A fitted model's guesses

formula & symmetry & system & functional & remark & result \\
\hline
Ca2CeThO6 & Pnma & - & ML-HSE06 hybrid DFT & - & predicted E$_{gap}$ 4.09 eV \\
RbTl2NbO4 & Imm2 & - & ML-HSE06 hybrid DFT & - & predicted E$_{gap}$ 3.84 eV \\
tetragonal SnCs$_{2}$Br$_{2}$Cl$_{4}$ & I4/mmm & - & ML-HSE06 hybrid DFT & - & predicted E$_{gap}$ 3.31 eV \\
amorphous 43.1TiO$_{2}$–19.8La$_{2}$O$_{3}$–22.8HfO$_{2}$–14.4SiO$_{2}$ (mol%) & - & - & ML-r2SCAN meta-GGA & a learned potential made the glass & ε(0) 20.9 \\
amorphous Si61Mg30Al9 oxide & - & - & ML-r2SCAN meta-GGA & a learned potential made the glass & formation energy per atom -2.94 eV per atom \\
orthorhombic RhPtInSb (rhodium platinum indium antimonide) & Pmma & (101) face & ML-r²SCAN+rVV10 & - & workfunction 4.60 eV \\
NbGe$_{2}$/GaAs(110) Schottky contact & - & - & ML-r²SCAN with HSE06 band edges & this method failed a lab check & φ$_{Bn}$ 0.63 eV \\
orthorhombic SrCoO$_{2}$ (strontium cobalt oxide) & Fdd2 & Co/Sr site exchange, charge: 0 & ML-r²SCAN+U & - & antisite pair formation energy (nearby sites) 2.63 eV \\